Estimates from a network trained on simulations for known or invented materials.

Formula & Symmetry & Case & Theory & Remark & Result \\
\hline
a-SiO₂/a-HfO₂ interface with P–Sr oxide interlayer (cation ratio 75:25) & - & - & ML-r²SCAN & a learned potential made the glass; this method failed a lab check; the HfO2 is largely crystalline & Vt shift -0.615 V \\
Sc₆C₂O₂N & C2/m & - & ML-r²SCAN & - & predicted bandgap 0.00 eV \\
Ca₂NiSbP & P2₁/m & - & ML-r²SCAN+rVV10 & - & bulk elastic modulus 56 GPa \\
MgAl12Si4O27 & P-3 & - & ML-r²SCAN & - & ΔHf -3.21 eV atom⁻¹ \\
La₂GdSbO₇ & Imma & interchange of one Sb atom and one La atom, charge: 0 & ML-r²SCAN & - & formation energy of a close antisite pair 2.65 eV \\
Bi₄CO₄ & Cmc2₁ & C_Bi & ML-HSE06 & further charges may be stable & (0/1−) acceptor level above the valence band 1.04 eV \\
In₂SnSe₃ & Cc & - & ML-r²SCAN & - & ε_inf 12.5 \\
amorphous S82Y18 oxynitride with 14% N & - & - & ML-r²SCAN & a learned potential made the glass & per-atom formation energy -2.17 eV atom⁻¹ \\
Zr₂MnSe₄Si₃ & R-3m & - & ML-r²SCAN & - & plasma frequency ωp 2.22 eV \\
Ta alloyed with Te (T = 400 K) & - & - & ML-r²SCAN & - & intergranular segregation free energy -0.97 eV \\
Fd-3m Si(110) on Pm-3m BaSnO3(100) & - & - & ML-r²SCAN+rVV10 & this method failed a lab check & work of separation (WoS) 2.20 J m-2 \\
majindeite (Mg₂Mo₃O₈) & - & F_O & ML-r²SCAN with HSE06 band edges & further charges may be stable & (1+/0) donor level above the valence band 1.90 eV \\
CdGeSe₂ & R3m & - & ML-r²SCAN+rVV10 & - & hole effective mass 0.62 mₑ \\
Cs₂SnSe₂S & P-1 & - & ML-r²SCAN+rVV10 & - & predicted bandgap 2.43 eV \\
ordered AgGaTe₀.₅Se₁.₅ & C2 & Co_Ga, Δμ at the growth limit of lowest defect ΔHf & ML-r²SCAN+rVV10 with HSE06 band edges & further charges may be stable & formation energy (EF = Eg/2) 0.53 eV \\
Ca₂MnOsO₆ & P2₁/c & - & ML-r²SCAN+U & without LO-TO splitting & highest optical phonon frequency at Γ 731 cm-1 \\
β-(AlₓGa₁₋ₓ)₂O₃ (x = 0.125)/β-AlₓIn₁₋ₓGaO₃ (x = 0.5) heterojunction (substrate: β-Ga₂O₃(010)) & - & - & an ML model of a dielectric-dependent hybrid + spin-orbit coupling & this method failed a lab check & conduction-band edge of β-Al₀.₅In₀.₅GaO₃ above that of β-Al₀.₂₅Ga₁.₇₅O₃ -0.36 eV \\
B2MgZrO6 & P21/c & - & ML-r²SCAN & without LO-TO splitting & highest optical phonon frequency at Γ 1309 cm-1 \\
glassy 61.5HfO₂-34.4SrO-4.2Sc₂O₃ (mol%) & - & - & ML-r²SCAN with HSE06's shift & a learned potential made the glass; this method failed a lab check & predicted optical band gap (Tauc) 5.49 eV \\
BBe₃(10-12) surface & P6₃/mmc & - & ML-r²SCAN & - & workfunction 4.56 eV \\
Ni2B on O-terminated diamond(001) & - & - & ML-r²SCAN with HSE06 band edges & this method failed a lab check & φBn 2.97 eV \\
glassy In₉Se₆₀S₃₁ & - & - & ML-r²SCAN with HSE06's shift & a learned potential made the glass; this method failed a lab check & predicted optical band gap (Tauc) 1.48 eV \\
ZnScAlO₄ & R3m & Co_Al & ML-r²SCAN with HSE06 band edges & further charges may be stable & (1+/0) donor level above the valence band 1.13 eV \\
TcMo & P-6m2 & (0001) surface & ML-r²SCAN & - & γ_surf 2.85 J m-2 \\
BaIrGa5 & P4/mmm & - & ML-r²SCAN & - & plasma frequency ωp 4.44 eV \\
glassy Se₇₄H₂₆ (1.769 g/cc) & - & - & ML-r²SCAN & a learned potential made the glass & εs 7.9 \\
ordered InBr₀.₅I₀.₅ & Pmc2₁ & - & ML-HSE06 & - & predicted bandgap 1.48 eV \\
CaFe₂Si₂ & I4/mmm & - & ML-r²SCAN & without LO-TO splitting & highest optical phonon frequency at Γ 371 cm-1 \\
HgSe/Zn₀.₅₆₂₅Cd₀.₄₃₇₅Se₀.₇₅Te₀.₂₅ heterojunction (substrate: Zn₀.₇₅Cd₀.₂₅Se(001)) & - & - & ML-HSE06 + spin-orbit coupling & this method failed a lab check & conduction-band edge of Zn₀.₅₆₂₅Cd₀.₄₃₇₅Se₀.₇₅Te₀.₂₅ above that of HgSe 1.25 eV \\
amorphous Al57Si43 oxynitride with 10% N & - & - & ML-r²SCAN with HSE06's shift & a learned potential made the glass; this method failed a lab check & predicted optical band gap (Tauc) 5.82 eV \\
Sr6V6Ag5Te4O35 & C2/m & - & ML-r²SCAN & - & effective mass of electrons 7.3 mₑ \\
glassy 61SiO₂-29.9Ta₂O₅-9.1MgO (mol%) & - & - & ML-r²SCAN & a learned potential made the glass & predicted band gap including tail states 3.84 eV \\